Within ML-r2SCAN with HSE06's shift, amorphous antimony-tellurium-selenium (24 at.% Sb, 40 at.% Te and 36 at.% Se) (remark: a learned potential made the glass; this method failed a lab check) is found to have a predicted Tauc gap of 0.74 eV.

AuMgRbSe$_{2}$ (space group Cmme) was studied in ML-r2SCAN+rVV10, where its electron effective mass equals 0.40 m_e.

Within ML-DFT-r2SCAN, an isolated Sc impurity in bcc Mo is found to have a heat of solution from its element of -0.13 eV.

Within ML-r2SCAN+rVV10, a film of chromium(110) on molybdenum monoboride (112) (α-MoB type) (remark: this method failed a lab check) is found to have a work of separation of 4.48 J/m².